Machine-learning estimates for known or invented materials:

When Ag₃CsGe₂Pb₃Se₈ (R3̄c, #167) is calculated with ML-r2SCAN, the compression modulus is 31.1 GPa.